Output of a DFT surrogate for real and hypothetical materials (not simulated directly)

crystal; symmetry; system; functional; remark; result
orthorhombic BaAg4S3; No. 63; -; ML-DFT (r2SCAN); -; shear modulus G 14.8 GPa
tetragonal MgGa2GeN4; No. 82; -; ML-r2SCAN+rVV10, quasi-harmonic to first order; -; r2SCAN-calculated average linear thermal expansivity at room temperature 3.7 ppm/K
cubic Ba2ScNbO6; No. 225; -; ML-r2SCAN+U and HSE06; -; static dielectric constant ε0 46.8
(123) orthorhombic Ni2MnO4 surface; No. 74; -; ML-DFT (r2SCAN); -; hydrogen adsorption energy calculated with the r²SCAN functional -1.59 eV
triclinic Mg2ScNbO6; No. 2; -; ML-hybrid DFT (HSE06); -; ε∞ 3.78
monoclinic Y2Cu2O5; No. 6; N-on-O substitution; an ML model of the study of a defect (r2SCAN, against HSE06's band edges); further charges may be stable; formation energy of the defect with the Fermi level at mid-gap, under growth conditions that favour it 3.44 eV
CoSi2(111)–ML WS2 interface; -; -; ML-r2SCAN+rVV10; -; work of separation without relaxation 0.36 J m⁻²
film of Zr6FeAl2 on GaP(110); -; -; ML-DFT (r2SCAN); -; interfacial energy -0.64 J m⁻²
amorphous In2O3-MgO (molar ratio 50.4:49.6); -; -; ML-r2SCAN+rVV10; a learned potential made the glass; formation energy relative to the pure elements -2.07 eV atom⁻¹
cubic Mn3SnPt4; No. 221; -; ML-r2SCAN, quasi-harmonic to first order; -; r2SCAN-calculated average linear thermal expansivity at room temperature 12.1 ppm/K
rhombohedral SrAl4O8; No. 166; Sr diffusion via vacancies, ion charge: 2, path: the easiest; ML-r2SCAN+U on a learned potential's paths; -; migration energy barrier 1.66 eV
amorphous As25Hf25Sb24Te26; -; -; ML-r2SCAN+rVV10; a learned potential made the glass; ρ 7.44 g cm⁻³
amorphous S54Bi26Si20; -; -; ML-r2SCAN+rVV10; a learned potential made the glass; formation energy relative to the pure elements -0.45 eV atom⁻¹
K2Mn(SO4)2; P-1; -; ML-r2SCAN+U; -; valence-band hole effective mass 16.8 mₑ
rhombohedral Mg2BC3O5N3; No. 146; -; ML-hybrid DFT (HSE06); -; static dielectric constant ε0 5.21
amorphous La46Nb27Cu16Y11 oxide; -; -; ML-r2SCAN with HSE06's shift; "a learned potential made the glass; this method failed a lab check"; estimated Tauc optical gap 4.28 eV
orthorhombic YO2; No. 33; -; ML-DFT (r2SCAN); without LO-TO splitting; maximum zone-center phonon frequency (no LO-TO splitting) 850 cm^-1
monoclinic CaZn(ThO3)2; No. 15; -; ML-r2SCAN+rVV10; without LO-TO splitting; maximum zone-center phonon frequency (no LO-TO splitting) 655 cm^-1
hexagonal BaNiO3(10-10) grown on rhombohedral CdCN2(01-12); -; -; ML-r2SCAN+rVV10; this method failed a lab check; interface separation energy 0.65 J m⁻²
(103) tetragonal ThCo2Ge2 surface; No. 139; -; ML-DFT (r2SCAN); -; E_vac − EF 4.04 eV
film of Sc3Si5 on c-BN(001); -; -; ML-r2SCAN with HSE06 band edges; this method failed a lab check; n-type barrier height 3.20 eV
Ta2PtTe6; Pmma; (111) surface; ML-DFT (r2SCAN); -; E_vac − EF 4.78 eV
rhombohedral Ga2SiI2; No. 166; -; ML-r2SCAN+rVV10; -; me* 0.30 mₑ
(0001) trigonal NiOsF6 surface; No. 163; from the bulk band edges; ML-DFT (r2SCAN); -; ionization potential (IP) 7.39 eV
trigonal ZnCu14B4Au2C12N7; No. 156; neutral Cu vacancy, Cu-rich; ML-DFT (r2SCAN); -; E_form 0.41 eV
hexagonal Ho7ErP8; No. 186; -; ML-DFT (r2SCAN); -; plasma energy 1.51 eV
amorphous In68Te32; -; -; ML-r2SCAN with HSE06's shift; "a learned potential made the glass; this method failed a lab check"; estimated Tauc optical gap 0.43 eV
Na2Mg(H2P2O7)2·4H2O; P21/m; -; ML-r2SCAN+rVV10; -; me* 0.53 mₑ
tetragonal BaSrYNbO6; No. 86; -; ML-DFT (r2SCAN); -; me* 0.83 mₑ
amorphous Fe42Zn27Al26Si5 oxide; -; -; ML-r2SCAN+rVV10; a learned potential made the glass; ρ 4.49 g cm⁻³
triclinic C6H8YNO9S; No. 2; -; ML-r2SCAN+rVV10; -; estimated energy gap 3.31 eV
Al(111)–wolframite-structured InTaO4(010) interface; -; -; ML-r2SCAN+rVV10 with HSE06 band edges; -; n-type barrier height 1.09 eV